Q: What does ML-hybrid DFT (HSE06) give for GdTl2Ag3Te6 [P-42_1m]?
A: The predicted band gap is 0.41 eV.

Q: What does ML-hybrid DFT (HSE06) give for RbScTe2 [R-3m]?
A: The predicted band gap is 1.54 eV.

Q: What does ML-hybrid DFT (HSE06) give for Cr3W2S15 [I-4]?
A: The predicted band gap is 1.66 eV.

Q: What does ML-hybrid DFT (HSE06) give for KNaYSbO5 [P4/nmm]?
A: The predicted band gap is 4.05 eV.

Task: estimate the ML-hybrid DFT (HSE06) result for C16H12F4N2 [P2_1/c].
Answer: predicted band gap 4.13 eV

Q: What does ML-hybrid DFT (HSE06) give for Hg2Mo2Se5S14 [Pc]?
A: The predicted band gap is 1.99 eV.

Q: What does ML-DD-RSH-CAM with spin-orbit coupling give for LaSbS3 [P2_1/c]?
A: The predicted band gap is 2.63 eV.

Task: estimate the ML-hybrid DFT (HSE06) result for Sr2Ta3Ir3O8 [P21/m].
Answer: predicted band gap 0.00 eV

Q: What does ML-HSE06 with spin-orbit coupling give for Sr2In2Se3S [C2]?
A: The predicted band gap is 1.83 eV.

Task: estimate the ML-hybrid DFT (HSE06) result for ZrNiSi [Pnma].
Answer: predicted band gap 0.00 eV

Task: estimate the ML-hybrid DFT (HSE06) result for RbFe(CO3)(SeO3) [R3].
Answer: predicted band gap 3.40 eV

Q: What does ML-GW (G0W0 from r²SCAN) give for Ca3TiO5 [P2_1/m]?
A: The predicted band gap is 5.75 eV.

Q: What does ML-hybrid DFT (HSE06) give for SnH6S2Cl6 [P213]?
A: The predicted band gap is 3.99 eV.

Q: What does ML-hybrid DFT (HSE06) give for Cs2InSbTe4 [P2/m]?
A: The predicted band gap is 0.67 eV.

Q: What does ML-hybrid DFT (HSE06) give for Sr5Ag2Bi5 [C2/m]?
A: The predicted band gap is 0.00 eV.

Task: estimate the ML-DD-r²SCANH with spin-orbit coupling result for RbY3In2O6 [P-1].
Answer: predicted band gap 2.31 eV

Q: What does ML-hybrid DFT (HSE06) give for La4YP5 [I4/m]?
A: The predicted band gap is 0.00 eV.

Q: What does ML-hybrid DFT (HSE06) give for RbLiSnF6 [Amm2]?
A: The predicted band gap is 7.60 eV.

Q: What does ML-hybrid DFT (HSE06) give for Mg2SeI2 [Pc]?
A: The predicted band gap is 4.05 eV.

Task: estimate the ML-hybrid DFT (HSE06) result for ZnGa2GeAs4 [P-42c].
Answer: predicted band gap 0.91 eV

Task: estimate the ML-hybrid DFT (HSE06) result for Ca2O(O2) [R-3m].
Answer: predicted band gap 4.72 eV

Q: What does ML-hybrid DFT (HSE06) give for Ca4Pb3O10 [Pbca]?
A: The predicted band gap is 2.19 eV.

Q: What does ML-hybrid DFT (HSE06) give for PtAlVO6 [P42nm]?
A: The predicted band gap is 1.58 eV.

Task: estimate the ML-G0W0 with spin-orbit coupling result for HfZr3Ni4O12 [Pc].
Answer: predicted band gap 4.15 eV

Q: What does ML-hybrid DFT (HSE06) give for BMo(PO4)3 [R-3]?
A: The predicted band gap is 2.87 eV.

Q: What does ML-hybrid DFT (HSE06) give for Na2YNb5SbO8 [P-3m1]?
A: The predicted band gap is 0.00 eV.

Task: estimate the ML-hybrid DFT (HSE06) result for InCa4 [P2_1/c].
Answer: predicted band gap 0.00 eV

Q: What does ML-hybrid DFT (HSE06) give for Pt2TiS6 [C2/m]?
A: The predicted band gap is 1.28 eV.

Task: estimate the ML-hybrid DFT (HSE06) result for Ba9Pt2W6O29 [P-3].
Answer: predicted band gap 2.95 eV

Task: estimate the ML-hybrid DFT (HSE06) result for Ac2YFeO6 [R-3].
Answer: predicted band gap 3.96 eV

Task: estimate the ML-hybrid DFT (HSE06) result for Sm2VO5 [Pna2_1] (remark: 4f levels left out).
Answer: predicted band gap 2.73 eV

Task: estimate the ML-hybrid DFT (HSE06) result for Y4Mn2FeO9 [R32].
Answer: predicted band gap 2.85 eV